| Crystal | Space group | Method | Formation energy per atom [eV atom⁻¹] |
|---|---|---|---|
| Y3VSi3MoRu2C2 | Cm | ML-DFT-r2SCAN | -0.67 |
| scandium titanium indium carbide (ScTi2InC) | P4/mmm | ML-DFT-r2SCAN | -0.64 |